Estimates, from a fitted model

The ML-estimated bandgap exhibited by KBaGa$_{0.2}$Fe$_{0.8}$O$_{3}$ is 2.36 eV.

BaTe2O5 (C2/c) is described by an ML-estimated band gap energy of 3.80 eV.

Moreover, Ba2ZnSn2S7 has an ML-estimated band gap energy of 3.51 eV.

MnPt$_{3}$O$_{6}$ (manganese platinum oxide) (Cmmm, no. 65) has an ML-estimated band gap E_g of 0.69 eV at room temperature.